Estimates, from a fitted model

compound | ML-estimated thermal conductivity [W/(m K)]
Fe1 O9 V3: 2.73
Cl1 Hf3 Se4: 2.42
F15 Fe5 Zn2: 3.22
Ag1 I2 Rb1: 0.329
Al2 H9 K2 Li1: 2.56
I2 Rb1 Tl1: 0.437
Mn0.97Fe0.02Mg0.005CO2.82N0.18: 3.44
Fe1 O4 Y1: 4.50